Estimates, from a fitted model

# ML-estimated Debye temperature [K]; ML-estimated thermal conductivity [W/(m K)]; ML-estimated shear modulus [GPa]
iodine pentachloride, 140 0.73 5.2
Ag2Ru2O7, 230 1.97 18
K$_{2}$Hg$_{2}$Se$_{3}$, 140 0.481 11
Ca$_{3}$Cr$_{2}$(TiO$_{4}$)$_{3}$ (Ia-3d, no. 230), 650 3.75 90
MgFe$_{2}$, 410 21.2 51
CsMgP (P4/nmm, no. 129), 250 2.63 18
Re3Si6.57Ga0.43, 560 22.8 150
Ca$_{2}$YIrO$_{6}$, 460 3.20 60